# Properties predicted by machine learning for real and hypothetical materials (not first-principles results)

Task: estimate the ML-r2SCAN result for LuHfN2 (lutetium hafnium nitride) [No. 123].
Answer: compression modulus 239 GPa

Q: What does ML-r²SCAN+rVV10 give for amorphous Sn–In–W–Al–O (15.9 at.% Sn, 7.8 at.% In, 7.2 at.% W, 1.6 at.% Al and 67.5 at.% O) (remark: a learned potential made the glass)?
A: The formation energy per atom (E_form) is -1.94 eV/atom.

Task: estimate the ML-r²SCAN and HSE06 result for MgZnO2 (magnesium zinc oxide) [No. 63].
Answer: ion-clamped dielectric constant 3.26

Q: What does ML-r²SCAN+rVV10 give for UOCl3 [No. 136] (remark: without LO-TO splitting)?
A: The highest optical phonon frequency at Γ is 549 1/cm.